Machine-learning estimates, not calculations

surrogate r2SCAN+rVV10 predicts that Fm-3m HgPo(100) on P42/mnm RuO2(101) has a work of separation of 0.86 J m-2. surrogate r2SCAN+rVV10 gives an Yb (100) (Fm-3m)/Bi2Se3O10 (110) (C2/c) junction (remark: this method failed a lab check: work of separation) a work of separation of 2.02 J m-2. surrogate r2SCAN+rVV10 gives a CuAu3 (110) (Pm-3m)/BAs (110) (F-43m) junction (remark: this method failed a lab check: work of separation) a work of separation of 1.74 J m-2. surrogate r2SCAN+rVV10 predicts that P42/mnm SnO2(100) on I4/mmm Sr2ZnN2(001) has a work of separation of 1 J m-2. surrogate r2SCAN+rVV10 predicts that an YSi (010) (Cmcm)/YNi2 (110) (Fd-3m) junction has a work of separation of 2.68 J m-2. surrogate r2SCAN+rVV10 predicts that a Nd (0001) (P63/mmc)/Nb2B3 (010) (Cmcm) junction has a work of separation of 3.04 J m-2. surrogate r2SCAN+rVV10 predicts that a PtCoO2 (01-12) (R-3m)/Ti2N (210) (P42/mnm) junction has a work of separation of 3.99 J m-2. surrogate r2SCAN+rVV10 predicts that an Ar (100) (Fm-3m)/AlSb (110) (F-43m) junction has a work of separation of 0.13 J m-2. surrogate r2SCAN+rVV10 gives a Pt (111) (Fm-3m)/MnBi (10-10) (P63/mmc) junction a work of separation of 2.99 J m-2. surrogate r2SCAN+rVV10 gives a LaB6 (111) (Pm-3m)/NdZn (111) (Pm-3m) junction a work of separation of 2.18 J m-2. surrogate r2SCAN+rVV10 gives a Co (10-11) (P63/mmc)/Ni3Si (110) (Pm-3m) junction a work of separation of 4.43 J m-2. surrogate r2SCAN+rVV10 predicts that Pm-3n W(111) on Pm-3m Sr3SnO(100) has a work of separation of 2.52 J m-2. surrogate r2SCAN+rVV10 gives a LiTl (100) (Pm-3m)/Ba3SnO (100) (Pm-3m) junction a work of separation of 1.16 J m-2. surrogate r2SCAN+rVV10 predicts that a Ti6Ge5 (010) (Ibam)/ScAl3 (100) (Pm-3m) junction has a work of separation of 2.51 J m-2. surrogate r2SCAN+rVV10 gives Fm-3m ZrO2(110) on P3121 GeO2(10-11) a work of separation of 2.06 J m-2. surrogate r2SCAN+rVV10 gives an YPt3 (100) (Pm-3m)/C (0001) (P63/mmc) junction a work of separation of 0.67 J m-2. surrogate r2SCAN+rVV10 gives Al (001) on a rock salt-type TaN (110) substrate (remark: this method has passed no lab check, and failed one on pairs that react) a work of separation of 3.18 J m-2. surrogate r2SCAN+rVV10 predicts that a Nb3Pt (110) (Pm-3n)/Cu (111) (Fm-3m) junction has a work of separation of 3.7 J m-2. surrogate r2SCAN+rVV10 gives a Cu (100) (Fm-3m)/ZrPtGe (001) (Pnma) junction a work of separation of 3.35 J m-2. surrogate r2SCAN+rVV10 predicts that Fm-3m Ag(110) on Immm V3B4(110) has a work of separation of 2.5 J m-2. surrogate r2SCAN+rVV10 gives an YNiBi (100) (F-43m)/MgO (100) (Fm-3m) junction a work of separation of 0.8 J m-2. surrogate r2SCAN+rVV10 gives a LaZn (110) (Pm-3m)/Ba2ZnBi2 (011) (Ibam) junction (remark: this method failed a lab check: work of separation) a work of separation of 1.22 J m-2. surrogate r2SCAN+rVV10 gives a PdCu3 (100) (Pm-3m)/Nb (100) (Im-3m) junction a work of separation of 3.77 J m-2. surrogate r2SCAN+rVV10 predicts that Cr(110) on SnO2(101) (rutile structure) (remark: this method failed a lab check: a work of adhesion's change between two substrates) has a work of separation of 3.74 J m-2. surrogate r2SCAN+rVV10 gives a B6O (10-11) (R-3m)/AgCl (100) (Fm-3m) junction a work of separation of 1.6 J m-2. surrogate r2SCAN+rVV10 gives Pnma SrZrO3(010) on P-4m2 Ga2AsP(100) [zincblende (110)] a work of separation of 1.02 J m-2. surrogate r2SCAN+rVV10 gives a MgTe2O5 (001) (Pbcn)/GeTe (11-20) (R3m) junction a work of separation of 0.35 J m-2. surrogate r2SCAN+rVV10 predicts that a Pt (111) (Fm-3m)/Ta4AlC3 (0001) (P63/mmc) junction has a work of separation of 5.91 J m-2. surrogate r2SCAN+rVV10 gives a Ta2Ni (101) (I4/mcm)/RbTbS2 (10-14) (R-3m) junction (remark: this method failed a lab check: work of separation) a work of separation of 1.81 J m-2. surrogate r2SCAN+rVV10 predicts that a Tm2O2S (0001) (P-3m1)/6H SiC (0001)B junction has a work of separation of 1.91 J m-2. surrogate r2SCAN+rVV10 predicts that P63/mcm Ti5Si3(10-10) on Im-3m Na(100) has a work of separation of 1.2 J m-2. surrogate r2SCAN+rVV10 predicts that a HfMo2 (111) (Fd-3m)/Ti2N (210) (P42/mnm) junction has a work of separation of 4.59 J m-2.